Output of a DFT surrogate for possibly hypothetical materials.

* SrHfO3/PbZrO3 heterojunction, coherently strained to (001)-oriented BiSc0.25Lu0.75O3: an ML model of a dielectric-dependent hybrid + SOC (remark: this method failed a lab check) valence band offset E_v(SrHfO3) − E_v(PbZrO3) -1.22 eV
* tetragonal CoW4(110) slab (I4/mmm, No. 139): ML-RPBE E_ads(H) from RPBE -0.69 eV
* melt-quenched amorphous Hf–Si–Sb–Se (6 at.% Hf, 17 at.% Si, 10 at.% Sb and 67 at.% Se): ML-r²SCAN (remark: a learned potential made the glass) static dielectric constant 10.1
* Ni6IrCu (P4/nmm): ML-r²SCAN plasma frequency 5.04 eV
* AgZn2GaSe4 (I-42m), As on Se's site, in the growth that favours it most: ML-r2SCAN with HSE06 band edges (remark: further charges may be stable) energy of defect formation with the Fermi level at the gap centre 0.96 eV
* LaMgRu (Cmce): ML-r²SCAN shear modulus G 22.6 GPa
* rhombohedral CaNaCl3(0001) slab (R-3, No. 148): ML-r2SCAN+U+rVV10 E_vac − E_VBM 8.26 eV
* monoclinic ZnNaKP2O7 (P21/c, No. 14): ML-r2SCAN0 (remark: without LO-TO splitting) top zone-centre optical mode 1252 cm-1
* interface between WIr and β-Ga2O3(001): ML-r2SCAN with HSE06 band edges (remark: this method failed a lab check) Φ_Bn 0.55 eV
* hexagonal ScFrTe2 (P63/mmc, No. 194), temp. 300 K: ML-r2SCAN+rVV10 isotopically pure lattice thermal conductivity 2.11 W/(m·K)
* monoclinic Ni2Zr4YLa7N14 (P21, No. 4): ML-r²SCAN predicted E_gap 0.03 eV
* Bi(0001)/rhombohedral perovskite-structured LaAlO3(10−10) interface: ML-r2SCAN+rVV10 with HSE06 band edges Φ_Bn 2.05 eV
* Os3Al on amorphous HfSiO4: ML-r²SCAN (remark: a learned potential made the glass; this method failed a lab check) effective work function 4.40 eV
* cubic BaSe(110) slab (Pm-3m, No. 221), from the bulk band edges: ML-HSE06 E_vac − E_VBM 4.26 eV
* melt-quenched amorphous silicon germanium indium oxide (Ge/(Si+Ge+In) = 0.17, In/(Si+Ge+In) = 0.06): ML-r²SCAN (remark: a learned potential made the glass) static dielectric constant 4.48
* triclinic Cu2SiO4 (P-1, No. 2), N replacing O: ML-r2SCAN with HSE06 band edges (remark: further charges may be stable) (+/0) defect level above the top of the valence band 0.42 eV